Estimated by a model fitted to DFT

surrogate r2SCAN+rVV10 gives P21/m TaSe3(001) on P63/m Ti3Se4(10-10) a work of separation (WoS) of 1.35 J m-2.

surrogate r2SCAN+rVV10 predicts that the cubic Mg2Ge(110)/monoclinic PbTi3O7(100) interface has a work of separation (WoS) of 1 J m-2.

surrogate r2SCAN+rVV10 predicts that the cubic LaSb(100)/cubic TaC(100) interface has a work of separation (WoS) of 1.05 J m-2.

surrogate r2SCAN+rVV10 gives the chalcopyrite MgGeP2(100)/orthorhombic CaNb2O4(010) interface a work of separation (WoS) of 1.16 J m-2.

surrogate r2SCAN+rVV10 gives the hcp Er(10-11)/cubic ZrO2(111) interface (remark: this method failed a lab check: work of separation) a work of separation (WoS) of 2.23 J m-2.

surrogate r2SCAN+rVV10 predicts that Pm-3m MgAu(100) on I-42d CuInSe2(110) (remark: this method failed a lab check: work of separation) has a work of separation (WoS) of 1.31 J m-2.

surrogate r2SCAN+rVV10 predicts that Pt(111) in contact with N-ended antiperovskite-type Ti3AlN(111) (remark: this method has passed no lab check, and failed one on pairs that react) has an interfacial cleavage energy of 4.1 J m-2.

surrogate r2SCAN+rVV10 gives Cr(110) on PtCoO2(01−12) (delafossite structure) (remark: this method has passed no lab check, and failed one on pairs that react) an interfacial cleavage energy of 3.7 J m-2.

surrogate r2SCAN+rVV10 predicts that the cubic NdSe(100)/hexagonal Sr(10-10) interface has a work of separation (WoS) of 0.78 J m-2.

surrogate r2SCAN+rVV10 gives the orthorhombic BaPd(010)/cubic Sc4C3(100) interface (remark: this method failed a lab check: work of separation) a work of separation (WoS) of 1.03 J m-2.

surrogate r2SCAN+rVV10 gives R-3m Bi2Te3(0001) on R-3c InF3(01-12) a work of separation (WoS) of 0.27 J m-2.

surrogate r2SCAN+rVV10 gives the L12 TmIn3(110)/orthorhombic Pt2Ge3(100) interface a work of separation (WoS) of 2.52 J m-2.

surrogate r2SCAN+rVV10 predicts that the L12 VRh3(111)/cubic Ca(100) interface has a work of separation (WoS) of 2.56 J m-2.

surrogate r2SCAN+rVV10 predicts that the hexagonal Ti(0001)/loellingite FeAs2(001) interface (remark: this method failed a lab check: work of separation) has a work of separation (WoS) of 4.64 J m-2.

surrogate r2SCAN+rVV10 predicts that the cubic Mo3Ga(100)/cubic Mo3Ge(100) interface has a work of separation (WoS) of 5.3 J m-2.

surrogate r2SCAN+rVV10 predicts that P42/mnm ZnF2(100) on F-43m InSb(110) has a work of separation (WoS) of 0.6 J m-2.